Estimates, from a fitted model

Columns: ML-estimated band-gap energy [electron-volts]; ML-estimated bulk modulus [GPa]; ML-estimated enthalpy of formation from the elements [eV/atom]
Si0.84Sn0.16 | 0.79 85 0.01
Br22Gd4Ge2Pt3Rb6 | 2.46 18.4 -1.66
K3Nb3O17Si4 | 4.05 71 -2.92
K0.2Cs0.8LuS2 | 3.83 47.1 -2.10
AgGeLa3Se7 (P63, no. 173) | 1.99 56 -1.58
GeI3Li | 2.13 16.8 -0.71
PdFeCl4 | 2.30 20.8 -0.92
Bi3IO4 | 2.30 47.3 -1.21